Approximate values from a learned model (not calculations)

Q: What does ML-DFT-r2SCAN give for the AgSi3–a-ZrO2 interface (remark: a learned potential made the glass)?
A: The unrelaxed work of separation is 1.8 J/m².